Estimates for ideal, clean interfaces

{"formula": "film of TiIr3 (111) on HoTl (110)", "xc": "estimated r2SCAN+rVV10", "work of separation [J/m²]": 3.47}
{"formula": "film of PrHg (111) on Nb2GaC (0001)", "xc": "estimated r2SCAN+rVV10", "work of separation [J/m²]": 2.83}